These calculated values have been blurred a little, so none is exact

Formula; Space group; System; Method; Charge-state transition level (0/1+) referenced to the VBM [eV]
diamond cubic Si; Fd-3m; In on Si's site next to interstitial Ni; approximate hybrid DFT (HSE06); 0.29
hexagonal boron nitride; -; complex of carbon substituting for nitrogen and carbon substituting for nitrogen; approximate hybrid DFT (HSE06); 0.68